Values estimated by a neural network for known or invented materials (not first-principles results):

crystal	space group	theory	remark	top optical phonon [cm-1]
BaGd2O4	Fd-3m	ML-r2SCAN	without LO-TO splitting	542
Sc3N	Pnma	ML-r2SCAN	without LO-TO splitting	477
Y2Sc4Cu3Pt3S12	Pnma	ML-r²SCANh	without LO-TO splitting	408
SrNiBr3	Pnma	ML-r²SCAN+rVV10	without LO-TO splitting	218
La3Co3Bi	P21/m	ML-r²SCAN+rVV10	without LO-TO splitting	239
Na2Sr2(SeO4)3	I213	ML-HSE06	without LO-TO splitting	913
NaFeGe2O6	C2/c	ML-r²SCAN+U	without LO-TO splitting	897
YCu3O6	P21/c	ML-r²SCANh	without LO-TO splitting	707
Na2Ti4O9 (sodium tetratitanate)	P-1	ML-r²SCAN+rVV10	without LO-TO splitting	916
Sr3In3CuTe2P4	P3	ML-r2SCAN	without LO-TO splitting	312
Hf4Zr2Mo3C9	P-3m1	ML-r2SCAN	without LO-TO splitting	738
K2ZnGe2Se6	Cc	ML-r2SCAN	without LO-TO splitting	312
InB2YO6	Cm	ML-r2SCAN	without LO-TO splitting	1316
Ba2Bi2O5	P21/c	ML-r2SCAN	without LO-TO splitting	592
YMoO4(OH)	P21/c	ML-r2SCAN	without LO-TO splitting	3588
BaRh2C4S6	Pbca	ML-r2SCAN	without LO-TO splitting	1477
Re2Ni4B2C3	Cm	ML-r2SCAN	without LO-TO splitting	975
Ba2CaAs2	I4cm	ML-r²SCAN+rVV10	without LO-TO splitting	220
La14Cu8P14F15	P3m1	ML-r2SCAN	without LO-TO splitting	403
MgSn7B8F32	P21/c	ML-r2SCAN	without LO-TO splitting	1270
Ta3Al6Cl2O10	P1	ML-r2SCAN	without LO-TO splitting	860
FeO3F2	P21/c	ML-r²SCAN+rVV10	without LO-TO splitting	1684
Gd3(BO3)S3	P-1	ML-r2SCAN	without LO-TO splitting	1334
NaCaBO3	Pc	ML-r2SCAN	without LO-TO splitting	1309
CdGaSbS	Pca21	ML-r²SCAN+rVV10	without LO-TO splitting	308
Sc2SiO5 (scandium oxyorthosilicate)	C2/c	ML-r2SCAN	without LO-TO splitting	1011
Si10H16O4S2	P-1	ML-r²SCAN+rVV10	without LO-TO splitting	2434
Ra2CuWO6	I222	ML-r2SCAN	without LO-TO splitting	806
Ba2La2Zn2Si2Rh2O19	P-1	ML-r2SCAN	without LO-TO splitting	970
Sn5Se3O15F2	P3m1	ML-r²SCAN+U	without LO-TO splitting	883
Bi24Ta2O41	P222	ML-r2SCAN	without LO-TO splitting	777
BaAc2SbTe2	I-42m	ML-r²SCAN+rVV10	without LO-TO splitting	126